Values estimated by a neural network for known or invented materials (not simulated directly).

When orthorhombic Ti2Pt3Ge4 (Cmce) is calculated with ML-GGA-PBEsol, the modulus of rigidity is 46.2 GPa.